Properties predicted by machine learning for materials that may not exist (not calculations):

* Hf<sub>2</sub>ZrSc<sub>3</sub>Co<sub>3</sub>O<sub>15</sub> (P1): ML-r²SCAN+U zero point energy 71.1 meV/atom
* sulvanite-type Cu<sub>3</sub>VSe<sub>4</sub>: ML-DFT-r2SCAN zero point energy 32.5 meV/atom
* LaSbS3 (P21/c): ML-DFT-r2SCAN zero point energy 31.9 meV/atom
* Ag<sub>2</sub>CdSiTe<sub>3</sub>S (Cm): ML-r²SCAN+rVV10 zero point energy 26.7 meV/atom
* ZnSeO<sub>4</sub> (P2<sub>1</sub>/c): ML-DFT-r2SCAN zero point energy 71.9 meV/atom
* Th2P2Te (I4/mmm): ML-DFT-r2SCAN zero point energy 30.2 meV/atom
* cesium silver chloride (Cs<sub>2</sub>AgCl<sub>3</sub>) (Pnma): ML-r²SCAN+rVV10 zero point energy 18.1 meV/atom
* NH<sub>4</sub>Mn(NH<sub>3</sub>)O(PO<sub>4</sub>) (P2<sub>1</sub>): ML-r²SCAN+U+rVV10 zero point energy 197 meV/atom